Estimates, from a fitted model

# ML-estimated energy of formation [eV atom⁻¹]; ML-estimated linear coefficient of thermal expansion [10⁻⁶/K]; ML-estimated melting temperature [K]
GeS₃ is -0.35 18.9 666
V₂NiC₂O₁₀ is -1.85 10.6 1021
B₄HSeBr₂ is -0.27 20.7 637
copper diiodide (CuI₂) is -0.23 23.0 649
Sm₄TlAgO₇ is -2.95 10.5 1807
CsAuCl4 (C2/c) is -1.09 35.5 553
Ni₅Si₃ is -0.49 13.1 1448
LuO₃Ir is -2.31 7.1 2020
Te0.54Se0.46 is -0.02 28.0 617
Si₃N₅ is -0.94 3.2 1819
Ho2SSe2 is -2.21 10.3 1843
Cu₃AuSe₂ is -0.16 13.5 1116
Ti2Ni3Si is -0.64 10.8 1794
AuOF is -0.51 10.8 836
Ta2Mn3ZnO9 is -2.55 7.8 1747
CdTaBr₇ is -1.05 28.8 664
PdN is 0.27 5.5 1277
tetrachlorostannane (SnCl₄) is -1.07 28.6 290
Cr₇Ir₃ is -0.10 9.8 2009
KTaB2O6 is -2.79 12.4 1458
Li2Mg2InN3 is -0.69 13.1 1498
Ta₃Ru is -0.30 6.2 2584
Na₇Ti₆F₃₁ is -3.42 15.8 741
Nd₂Pd₂O₇ is -2.10 8.4 1814